Surrogate-model predictions

We ran surrogate r2SCAN+rVV10 on Fm-3m Co2MnSi(111)/I-42d CuGaSe2(110) (remark: this method failed a lab check: work of separation) and found that its work of separation is 2.12 J/m^2.

We ran surrogate r2SCAN+rVV10 on P63/mmc Ti3Al(0001)/R-3m GeSb2Te4(0001) (remark: this method failed a lab check: work of separation) and found that its work of separation is 1.67 J/m^2.

When a Re(0001) coating on MgF2(110) (rutile type) is calculated with surrogate r2SCAN+rVV10 (remark: this method failed a lab check: a work of adhesion's change between two substrates), the work of separation is 0.67 J/m^2.

When P6/mmm La10Si8O3(10-10)/Cmcm TiSi2(010) is calculated with surrogate r2SCAN+rVV10, the work of separation is 2.2 J/m^2.

When Fm-3m Co2MnSi(110)/Fm-3m Ba2MgWO6(111) is calculated with surrogate r2SCAN+rVV10 (remark: this method failed a lab check: work of separation), the work of separation is 0.87 J/m^2.

We ran surrogate r2SCAN+rVV10 on R-3m PtCoO2(01-12)/Im-3m Li(110) and found that its work of separation is 2.62 J/m^2.

When P63/mcm Y5Si3(0001)/Fm-3m Al(100) is calculated with surrogate r2SCAN+rVV10, the work of separation is 2.3 J/m^2.

When I-42m Cu2ZnSiTe4(001)/P3121 Te(10-10) is calculated with surrogate r2SCAN+rVV10, the work of separation is 0.4 J/m^2.

We ran surrogate r2SCAN+rVV10 on an Os(0001) coating on YB2(10−11) (aluminium diboride type) (remark: this method has passed no lab check, and failed one on pairs that react) and found that its work of separation is 4.08 J/m^2.

We ran surrogate r2SCAN+rVV10 on P63/mmc NiAs(10-10)/Fd-3m YPt2(110) and found that its work of separation is 2.2 J/m^2.

When Im-3m Li(111) on Pm-3m CsAu(110) is calculated with surrogate r2SCAN+rVV10 (remark: this method failed a lab check: work of separation), the work of separation is 0.77 J/m^2.

We ran surrogate r2SCAN+rVV10 on Fm-3m CoSi2(110)/R-3c CaCO3(21-34) (remark: this method failed a lab check: work of separation) and found that its work of separation is 0.78 J/m^2.

When P-31m Ta2N(0001)/P-4m2 HgCdTe2(001) [zincblende (100)] is calculated with surrogate r2SCAN+rVV10 (remark: this method failed a lab check: work of separation), the work of separation is 2.34 J/m^2.

We ran surrogate r2SCAN+rVV10 on P63/mmc Tl(10-11)/P4/nmm CuMnAs(100) and found that its work of separation is 1.23 J/m^2.

We ran surrogate r2SCAN+rVV10 on Pmmn Cu3Sn(001) on P42/mnm MnO2(101) (remark: this method failed a lab check: work of separation) and found that its work of separation is 1.6 J/m^2.

When P4/mmm BaNb4O6(001) on Im-3m Na(110) is calculated with surrogate r2SCAN+rVV10, the work of separation is 1.16 J/m^2.

We ran surrogate r2SCAN+rVV10 on Fm-3m Cu(111) on R-3m RbDyS2(0001) (remark: this method failed a lab check: work of separation) and found that its work of separation is 0.33 J/m^2.

When Fddd TiSi2(111)/P4/mbm Nb3Si2(100) is calculated with surrogate r2SCAN+rVV10, the work of separation is 3.56 J/m^2.

We ran surrogate r2SCAN+rVV10 on Fd-3m LuIr2(111)/Pbcn W2C(010) and found that its work of separation is 4.9 J/m^2.

When P-4m2 InGaAs2(100) [zincblende (110)]/P-3m1 Ba3MgNb2O9(11-20) is calculated with surrogate r2SCAN+rVV10, the work of separation is 0.99 J/m^2.

We ran surrogate r2SCAN+rVV10 on Fm-3m Ag(111)/R-3m Bi3Se4(0001) and found that its work of separation is 0.7 J/m^2.

When P42/nmc HfO2(001)/I-42m Cu2WS4(001) is calculated with surrogate r2SCAN+rVV10, the work of separation is 0.26 J/m^2.

When F-43m AlAs(100) on Cmc21 Sr2Nb2O7(010) is calculated with surrogate r2SCAN+rVV10, the work of separation is 1.07 J/m^2.

When I4/mcm Cr5B3(101) on P4/mmm NbIr(110) is calculated with surrogate r2SCAN+rVV10, the work of separation is 5.8 J/m^2.

We ran surrogate r2SCAN+rVV10 on I-42d ZnSnSb2(110)/Fm-3m Na2S(110) and found that its work of separation is 0.84 J/m^2.

We ran surrogate r2SCAN+rVV10 on Im-3m Ta(110) on Fd-3m ZrMo2(110) and found that its work of separation is 4.5 J/m^2.

When a Pb(001) coating on Li2CO3(001) (zabuyelite type) is calculated with surrogate r2SCAN+rVV10 (remark: this method failed a lab check: a work of adhesion's change between two substrates), the work of separation is 0.34 J/m^2.

We ran surrogate r2SCAN+rVV10 on Pm-3m TiIr3(100) on Cmcm BaZnOS(010) (remark: this method failed a lab check: work of separation) and found that its work of separation is 1.48 J/m^2.

We ran surrogate r2SCAN+rVV10 on I41/a BaMoO4(112)/I-42m Cu2HgGeS4(001) and found that its work of separation is 0.48 J/m^2.

When P63/mmc NiAs(10-10)/P42/mnm RuIn3(101) is calculated with surrogate r2SCAN+rVV10 (remark: this method failed a lab check: work of separation), the work of separation is 1.92 J/m^2.

When Pmn21 AgCd2GaS4(100)/P21/c ZrO2(11-1) is calculated with surrogate r2SCAN+rVV10, the work of separation is 0.71 J/m^2.

We ran surrogate r2SCAN+rVV10 on Im-3m Ta(100) on P-6m2 NbN(10-10) and found that its work of separation is 4.01 J/m^2.